Machine-learning estimates, not calculations

formula; functional; remark; work of separation [J/m2]
FeCo(110)/MgTe₂(110); surrogate r2SCAN+rVV10; this method failed a lab check: work of separation; 1.8
BaNbO₃(100)/NiB(010); surrogate r2SCAN+rVV10; -; 2.6
YCuO₂(101̄0)/tetragonal ZrO₂(001); surrogate r2SCAN+rVV10; -; 1.8
Pna21 CdP2(110) on P2/c GdTaO4(001); surrogate r2SCAN+rVV10; -; 0.7
Mo(110)/SnO₂(110); surrogate r2SCAN+rVV10; this method failed a lab check: work of separation; 2.6
PtAl(110)/CuAlTe₂(110); surrogate r2SCAN+rVV10; this method failed a lab check: work of separation; 1.7
Pd(100)/HfH₂(101); surrogate r2SCAN+rVV10; -; 4
IrF₃(011̄2)/AlGaN₂(010) [wurtzite (10-10)]; surrogate r2SCAN+rVV10; -; 1.6
TaGe₂(101̄0)/Ca₂SnO₄(101); surrogate r2SCAN+rVV10; this method failed a lab check: work of separation; 2.1
LaH₂(110)/Mg₂Sn(110); surrogate r2SCAN+rVV10; this method failed a lab check: work of separation; 1.2
Pt₆Si₅(001)/LiCl(100); surrogate r2SCAN+rVV10; this method failed a lab check: work of separation; 0.4
P6/mmm AlB2(0001) on P63/mmc MgMoN2(0001); surrogate r2SCAN+rVV10; this method failed a lab check: work of separation; 2.6